SiCo<sub>4</sub>Ir in P4/mmm / ML-r2SCAN, quasi-harmonic to first order / average linear CTE at 300 K (r2SCAN): 9 10⁻⁶/K
Cu<sub>3</sub>As<sub>2</sub>O<sub>8</sub> in P2<sub>1</sub>/c / ML-r²SCAN / average linear thermal expansion coefficient at 300 K: 9 10⁻⁶/K
Cs2NaAsO4 in P21/m / ML-r2SCAN+rVV10, quasi-harmonic to first order / average linear CTE at 300 K (r2SCAN): 23 10⁻⁶/K
ScCrO3 in P213 / ML-r2SCAN+U / average linear thermal expansion coefficient at 300 K: 6 10⁻⁶/K
AlSi<sub>28</sub>C<sub>3</sub> in R3m / ML-r2SCAN, quasi-harmonic to first order / average linear CTE at 300 K (r2SCAN): 3 10⁻⁶/K
MgZnF4 in C2/m / ML-r²SCAN / average linear thermal expansion coefficient at 300 K: 12 10⁻⁶/K
Pd<sub>8</sub>Cu<sub>3</sub>Zn<sub>16</sub>Li<sub>9</sub> in P-3m1 / ML-r2SCAN, quasi-harmonic to first order / average linear CTE at 300 K (r2SCAN): 20 10⁻⁶/K
Ta<sub>5</sub>Ge<sub>2</sub>Si in I4/mcm / ML-r2SCAN, quasi-harmonic to first order / average linear CTE at 300 K (r2SCAN): 7 10⁻⁶/K
Ga<sub>5</sub>Ni<sub>2</sub>La in Immm / ML-r2SCAN, quasi-harmonic to first order / average linear CTE at 300 K (r2SCAN): 14 10⁻⁶/K
Zr<sub>5</sub>Ge<sub>4</sub> in Cmce / ML-r²SCAN / average linear thermal expansion coefficient at 300 K: 9 10⁻⁶/K
rhombohedral Zn<sub>2</sub>GeO<sub>4</sub> / ML-r2SCAN, quasi-harmonic to first order / average linear CTE at 300 K (r2SCAN): 1 10⁻⁶/K
Cu<sub>3</sub>BiO<sub>4</sub> in P2/m / ML-r²SCAN / average linear thermal expansion coefficient at 300 K: 7 10⁻⁶/K
Ba<sub>3</sub>Si<sub>5</sub> in Cmcm / ML-r2SCAN, quasi-harmonic to first order / average linear CTE at 300 K (r2SCAN): 16 10⁻⁶/K
Mg<sub>2</sub>BaSi<sub>2</sub>S<sub>7</sub> in C2/c / ML-r2SCAN, quasi-harmonic to first order / average linear CTE at 300 K (r2SCAN): 15 10⁻⁶/K
Ag₂BeGeO₄ in I4̄ / ML-r²SCAN / average linear thermal expansion coefficient at 300 K: 8 10⁻⁶/K
Ru<sub>3</sub>Cr<sub>6</sub>Nb<sub>3</sub>TiC<sub>6</sub> in R3m / ML-r²SCAN / average linear thermal expansion coefficient at 300 K: 6 10⁻⁶/K
ScV9Os3Ru2 in P21/c / ML-r²SCAN / average linear thermal expansion coefficient at 300 K: 6 10⁻⁶/K
RhYSi<sub>3</sub> in Cmmm / ML-r2SCAN, quasi-harmonic to first order / average linear CTE at 300 K (r2SCAN): 9 10⁻⁶/K
AgAs<sub>2</sub> in P2<sub>1</sub>/c / ML-r²SCAN / average linear thermal expansion coefficient at 300 K: 13 10⁻⁶/K
Mg<sub>2</sub>BeGeP<sub>2</sub>Se<sub>2</sub> in P-4m2 / ML-r2SCAN, quasi-harmonic to first order / average linear CTE at 300 K (r2SCAN): 6 10⁻⁶/K
BeYCsF<sub>6</sub> in P2<sub>1</sub>/m / ML-r2SCAN, quasi-harmonic to first order / average linear CTE at 300 K (r2SCAN): 18 10⁻⁶/K
Al<sub>16</sub>Co<sub>7</sub>Sc<sub>6</sub> in I-4 / ML-r²SCAN / average linear thermal expansion coefficient at 300 K: 10 10⁻⁶/K
InTm<sub>3</sub>O in Pm-3m / ML-r²SCAN / average linear thermal expansion coefficient at 300 K: 11 10⁻⁶/K
Ti3Mn5Al in P63/mcm / ML-r2SCAN, quasi-harmonic to first order / average linear CTE at 300 K (r2SCAN): 11 10⁻⁶/K